Calculated results with some random noise added

TiO2 [P42/mnm], F migration by the vacancy mechanism, rutile, on O's site, paired with a vacancy of O, charge +3; approximate r²SCAN (remark: The guest and the vacancy have formal charges of one sign, so they may repel, and be kept together only by the definition); migration barrier in all three dimensions: 1.34 eV
Nb (niobium metal), interstitial O diffusion; approximate r²SCAN; migration barrier in all three dimensions: 1.04 eV
rutile stannic oxide, interstitial Sb diffusion, net charge +5; approximate HSE (remark: In r2SCAN a form with the displaced host atom further from the guest, or the host further rearranged, lies up to 0.4 eV below the lowest compact form); migration energy (E<sub>m</sub>) parallel to [0 0 1]: 2.07 eV
corundum aluminium oxide, vacancy-assisted diffusion of substitutional In on Al sites, triply negative; approximate r²SCAN; migration barrier in all three dimensions: 2.51 eV
bixbyite yttrium(III) oxide, interstitial Ti diffusion, doubly positive, unpaired electrons: 2; approximate r²SCAN; migration barrier in all three dimensions: 1.79 eV
ZnTe [F-43m], P migration by the vacancy mechanism, zinc-blende, on Te's site, paired with a vacancy of Te, charge -1; approximate r²SCAN; migration barrier in all three dimensions: 2.77 eV
wurtzite beryllia, vacancy-assisted diffusion of substitutional Ni on Be sites, doubly negative, unpaired electrons: 2; approximate HSE; migration energy barrier E<sub>m</sub> parallel to the (0 0 1) plane: 2.21 eV
Si (silicon), vacancy-assisted diffusion of substitutional Al on Si sites, net charge 0, unpaired electrons: 1; approximate r²SCAN; migration barrier in all three dimensions: 1.55 eV
diamond-cubic carbon, interstitial Ge diffusion, net charge 0, unpaired electrons: 2; approximate HSE (remark: If the spin changes on the way, to 0 unpaired electrons, the barrier in r2SCAN could be as low as 7.22 eV, or lower if opposite spins part; If the spin changes on the way, to 0 unpaired electrons, the barrier in HSE06 could be as low as 7.20 eV, or lower if opposite spins part); migration barrier in all three dimensions: 8.2 eV
AlAs (aluminum arsenide), vacancy-assisted diffusion of substitutional Hf on Al sites, doubly negative; approximate r²SCAN; migration barrier in all three dimensions: 1.74 eV
GaN (gallium(III) nitride), interstitial La diffusion, triply positive; approximate r²SCAN (remark: In r2SCAN a form with the displaced host atom further from the guest, or the host further rearranged, lies up to 0.8 eV below the lowest compact form); migration energy barrier E<sub>m</sub> parallel to the (0 0 1) plane: 0.31 eV
garnet Y<sub>3</sub>Al<sub>5</sub>O<sub>12</sub>, interstitial Ti diffusion, doubly positive, unpaired electrons: 2; approximate r²SCAN; migration barrier in all three dimensions: 1.28 eV
polar orthorhombic hafnium dioxide, interstitial Mn diffusion, net charge 0, unpaired electrons: 1; approximate HSE (remark: If the spin changes on the way, to 3 unpaired electrons, the barrier in r2SCAN could be as low as 1.61 eV; If the spin changes on the way, to 3 unpaired electrons, the barrier in HSE06 could be as low as 1.47 eV); migration energy (E<sub>m</sub>) parallel to [0 0 1]: 2.02 eV
GaP (gallium(III) phosphide), interstitial La diffusion, triply positive; approximate r²SCAN; migration barrier in all three dimensions: 0.93 eV
α-quartz germanium oxide, vacancy-assisted diffusion of substitutional Cl on O sites, singly positive; approximate r²SCAN; migration energy (E<sub>m</sub>) parallel to [0 0 1]: 3.72 eV
hexagonal lanthanum(III) oxide, interstitial Ag diffusion, singly positive; approximate r²SCAN; migration energy barrier E<sub>m</sub> parallel to the (0 0 1) plane: 1.23 eV
bulk 2H-tungsten disulphide, interstitial Co diffusion, singly positive, unpaired electrons: 2; approximate r²SCAN; migration energy barrier E<sub>m</sub> parallel to the (0 0 1) plane: 0.53 eV
ZnS [F-43m], Ni migration by the interstitial mechanism, zinc-blende, charge 0; approximate HSE; migration barrier in all three dimensions: 0.7 eV
Cu (copper), interstitial H diffusion; approximate r²SCAN; migration barrier in all three dimensions: 0.43 eV
GaAs (gallium(III) arsenide), interstitial Fe diffusion, singly positive, unpaired electrons: 3; approximate r²SCAN (remark: The search reached its limit of time before it had tried every likely hop, so a lower path is likelier than usual); migration barrier in all three dimensions: 0.45 eV
monoclinic zirconium oxide, interstitial K diffusion, singly positive; approximate r²SCAN; migration energy (E<sub>m</sub>) parallel to [0 1 0]: 1.57 eV
Ge (germanium), interstitial Pd diffusion, net charge 0; approximate r²SCAN; migration barrier in all three dimensions: 0.46 eV
BAs [F-43m], H migration by the interstitial mechanism, zinc-blende, charge -1; approximate r²SCAN; migration barrier in all three dimensions: 1.39 eV
orthorhombic yttrium trifluoride, interstitial P diffusion, net charge +5; approximate r²SCAN (remark: 1 of the search's elastic bands or relaxations gave no result, which could hide a lower path); migration energy (E<sub>m</sub>) parallel to [0 1 0]: 2.67 eV